Learned estimates of DFT results for real and hypothetical materials.

Within ML-DFT (r2SCAN), an amorphous SiO2–HfO2 dielectric stack incorporating a layer of Sc–Te–O with cation fractions of 50% Sc and 50% Te (remark: a learned potential made the glass; this method failed a lab check; the HfO2 is largely crystalline) is found to have a Vth shift of -0.478 V.

Within ML-DFT (r2SCAN), an amorphous SiO2–HfO2 dielectric stack incorporating a layer of Al–Pr–O with cation fractions of 50% Al and 50% Pr (remark: a learned potential made the glass; this method failed a lab check; the HfO2 is largely crystalline) is found to have a Vth shift of -0.328 V.

amorphous SiO2/HfO2 with an oxide layer of 75% Lu and 25% Gd was studied in ML-DFT (r2SCAN) (remark: a learned potential made the glass; this method failed a lab check; the HfO2 is largely crystalline), where its Vth shift equals -0.292 V.

Within ML-DFT (r2SCAN), an amorphous SiO2–HfO2 dielectric stack incorporating a layer of Na–P–O with cation fractions of 75% Na and 25% P (remark: a learned potential made the glass; this method failed a lab check; the HfO2 is largely crystalline) is found to have a Vth shift of -1.279 V.

an amorphous SiO2–HfO2 dielectric stack incorporating a layer of V–Ge–O with cation fractions of 75% V and 25% Ge was studied in ML-DFT (r2SCAN) (remark: a learned potential made the glass; this method failed a lab check; the HfO2 is largely crystalline), where its Vth shift equals -0.189 V.

Within ML-DFT (r2SCAN), amorphous SiO2/HfO2 with an oxide layer of 75% Ti and 25% Ga (remark: a learned potential made the glass; this method failed a lab check; the HfO2 is largely crystalline) is found to have a Vth shift of -0.010 V.

Within ML-DFT (r2SCAN), an amorphous SiO2–HfO2 dielectric stack incorporating a layer of Gd–Sc–O with cation fractions of 75% Gd and 25% Sc (remark: a learned potential made the glass; this method failed a lab check; the HfO2 is largely crystalline) is found to have a Vth shift of -0.380 V.

Within ML-DFT (r2SCAN), an amorphous SiO2–HfO2 dielectric stack incorporating a layer of Na–Ti–O with cation fractions of 75% Na and 25% Ti (remark: a learned potential made the glass; this method failed a lab check; the HfO2 is largely crystalline) is found to have a Vth shift of -1.326 V.

an amorphous SiO2–HfO2 dielectric stack incorporating a layer of Pm–Dy–O with cation fractions of 75% Pm and 25% Dy was studied in ML-DFT (r2SCAN) (remark: a learned potential made the glass; this method failed a lab check; the HfO2 is largely crystalline), where its Vth shift equals -0.515 V.

Within ML-DFT (r2SCAN), an amorphous SiO2–HfO2 dielectric stack incorporating a layer of Sn–C–O with cation fractions of 75% Sn and 25% C (remark: a learned potential made the glass; this method failed a lab check; the HfO2 is largely crystalline) is found to have a Vth shift of -0.082 V.

Within ML-DFT (r2SCAN), an amorphous SiO2–HfO2 dielectric stack incorporating a layer of Eu–La–O with cation fractions of 75% Eu and 25% La (remark: a learned potential made the glass; this method failed a lab check; the HfO2 is largely crystalline) is found to have a Vth shift of -0.465 V.

Within ML-DFT (r2SCAN), amorphous SiO2/HfO2 with an oxide layer of 75% Ca and 25% Mo (remark: a learned potential made the glass; this method failed a lab check; the HfO2 is largely crystalline) is found to have a Vth shift of -0.673 V.

Within ML-DFT (r2SCAN), an amorphous SiO2–HfO2 dielectric stack incorporating a layer of B–Mg–O with cation fractions of 75% B and 25% Mg (remark: a learned potential made the glass; this method failed a lab check; the HfO2 is largely crystalline) is found to have a Vth shift of -0.269 V.

Within ML-DFT (r2SCAN), an amorphous SiO2–HfO2 dielectric stack incorporating a layer of Ac–P–O with cation fractions of 50% Ac and 50% P (remark: a learned potential made the glass; this method failed a lab check; the HfO2 is largely crystalline) is found to have a Vth shift of -0.501 V.

amorphous SiO2/HfO2 with an oxide layer of 50% Li and 50% P was studied in ML-DFT (r2SCAN) (remark: a learned potential made the glass; this method failed a lab check; the HfO2 is largely crystalline), where its Vth shift equals -0.735 V.

Within ML-DFT (r2SCAN), an amorphous SiO2–HfO2 dielectric stack incorporating a layer of La–Eu–O with cation fractions of 50% La and 50% Eu (remark: a learned potential made the glass; this method failed a lab check; the HfO2 is largely crystalline) is found to have a Vth shift of -0.540 V.

amorphous SiO2/HfO2 with an oxide layer of 75% Te and 25% Ti was studied in ML-DFT (r2SCAN) (remark: a learned potential made the glass; this method failed a lab check; the HfO2 is largely crystalline), where its Vth shift equals -0.784 V.

Within ML-DFT (r2SCAN), amorphous SiO2/HfO2 with an oxide layer of 50% Ce and 50% Nb (remark: a learned potential made the glass; this method failed a lab check; the HfO2 is largely crystalline) is found to have a Vth shift of -0.437 V.

Within ML-DFT (r2SCAN), amorphous SiO2/HfO2 with an oxide layer of 50% Nb and 50% Sc (remark: a learned potential made the glass; this method failed a lab check; the HfO2 is largely crystalline) is found to have a Vth shift of -0.110 V.

amorphous SiO2/HfO2 with an oxide layer of 75% In and 25% Li was studied in ML-DFT (r2SCAN) (remark: a learned potential made the glass; this method failed a lab check; the HfO2 is largely crystalline), where its Vth shift equals -0.423 V.

Within ML-DFT (r2SCAN), an amorphous SiO2–HfO2 dielectric stack incorporating a layer of Pa–Bi–O with cation fractions of 75% Pa and 25% Bi (remark: a learned potential made the glass; this method failed a lab check; the HfO2 is largely crystalline) is found to have a Vth shift of -0.317 V.

an amorphous SiO2–HfO2 dielectric stack incorporating a layer of Ba–Eu–O with cation fractions of 50% Ba and 50% Eu was studied in ML-DFT (r2SCAN) (remark: a learned potential made the glass; this method failed a lab check; the HfO2 is largely crystalline), where its Vth shift equals -0.968 V.

amorphous SiO2/HfO2 with an oxide layer of 75% Tm and 25% B was studied in ML-DFT (r2SCAN) (remark: a learned potential made the glass; this method failed a lab check; the HfO2 is largely crystalline), where its Vth shift equals -0.212 V.

Within ML-DFT (r2SCAN), an amorphous SiO2–HfO2 dielectric stack incorporating a layer of Ti–Dy–O with cation fractions of 75% Ti and 25% Dy (remark: a learned potential made the glass; this method failed a lab check; the HfO2 is largely crystalline) is found to have a Vth shift of -0.125 V.